Output of a DFT surrogate for materials that may not exist (not calculations).

HoMg(111) [Pm-3m]/AgGaTe2(110) [I-42d] interface by ML-r2SCAN+rVV10 with HSE06 band edges (remark: this method failed a lab check; 4f levels left out) -> electron barrier 0.30 eV